Estimates for ideal, clean interfaces

crystal  functional  remark  interfacial work of separation [J/m^2]
RbCaF3(100) with a Pt5Se4(001) overlayer  estimated r²SCAN+rVV10  this method failed a lab check: work of separation  0.42
I4/mmm TiH2(101) on P6422 TaSi2(0001)  estimated r²SCAN+rVV10  -  2.87
V3Sn(100) with a PtTe(0001) overlayer  estimated r²SCAN+rVV10  -  1.95
FeAs2(001) with a Mg3Nb6O11(0001) overlayer  estimated r²SCAN+rVV10  -  1.43
Er2O2Se(01-11) with an In(110) overlayer  estimated r²SCAN+rVV10  this method failed a lab check: work of separation  0.64
ferroelectric orthorhombic HfO2(110) with a LaNi2(100) overlayer  estimated r²SCAN+rVV10  this method failed a lab check: work of separation  1.98
Fe(100) with an In(110) overlayer  estimated r²SCAN+rVV10  -  2.69
Mo3Ge(100) with a CoGa(111) overlayer  estimated r²SCAN+rVV10  -  4.81
PrB6(111) with a TbHg(111) overlayer  estimated r²SCAN+rVV10  -  2.23
PrHg(100) with a NbP(101) overlayer  estimated r²SCAN+rVV10  -  3.19
Cmcm NiB(010) on Pm-3m SrHg(100)  estimated r²SCAN+rVV10  -  2.08
SrAg5(10-10) with a Hf(10-11) overlayer  estimated r²SCAN+rVV10  -  2.67
MgMoN2(0001) with a TiAl(101) overlayer  estimated r²SCAN+rVV10  this method failed a lab check: work of separation  2.16
CuBS2(110) with a WC(10-10) overlayer  estimated r²SCAN+rVV10  this method failed a lab check: work of separation  1.44
Cs2SnCl6(111) with a hexagonal MoS2(0001) overlayer  estimated r²SCAN+rVV10  -  0.25
Sb2Te2Se(0001) with a SbI3(01-12) overlayer  estimated r²SCAN+rVV10  -  0.21
Ge2ON2(110) with an IrGe(001) overlayer  estimated r²SCAN+rVV10  this method failed a lab check: work of separation  2.25
HfIr3(111) with a ThTe(110) overlayer  estimated r²SCAN+rVV10  -  3.2
LaMg3(100) with a CrB4(101) overlayer  estimated r²SCAN+rVV10  -  3
Na2Se(111) with a PtSn(10-10) overlayer  estimated r²SCAN+rVV10  this method failed a lab check: work of separation  0.68
Pm-3m HoTl(111) on P-3m1 HfSe2(0001)  estimated r²SCAN+rVV10  this method failed a lab check: work of separation  1.23
Ba2NF(10-14) with a WSi2(110) overlayer  estimated r²SCAN+rVV10  this method failed a lab check: work of separation  1.56
AgAlSe2(101) with a GaGeTe(0001) overlayer  estimated r²SCAN+rVV10  -  0.22
NaTmS2(10-14) with a NbB2(0001) overlayer  estimated r²SCAN+rVV10  this method failed a lab check: work of separation  1.97